Machine-learning estimates, not calculations

fcc platinum (111)/rhombohedral boron subphosphide (0001) stack / surrogate r2SCAN+rVV10 (remark: this method failed a lab check: work of separation) / interface separation energy: 4.5 J/m^2
hexagonal vanadium aluminum carbide (10-10)/hexagonal hafnium (0001) stack / surrogate r2SCAN+rVV10 / interface separation energy: 3 J/m^2
Fd-3m Ge(100) on Aem2 Bi2TeO5(100) / surrogate r2SCAN+rVV10 / interface separation energy: 0.8 J/m^2
cubic Laves phase PrPt2 (111)/tetragonal AgLaOS (001) stack / surrogate r2SCAN+rVV10 (remark: this method failed a lab check: work of separation) / interface separation energy: 2.4 J/m^2